Estimated by a model fitted to DFT

Calculations on Lu on Hf's site next to interstitial F in HfO2 in Pca21 with surrogate HSE06 (remark: shallow levels aren't counted) yield a depth of the +1/0 level below the CBM of 5.38 eV.

With ML-estimated HSE06, we obtain for S at a site normally held by Si adjacent to B occupying one Si site in 3C-SiC in F-43m (remark: shallow levels aren't counted) a thermodynamic +1/0 level above the valence band of 2.12 eV.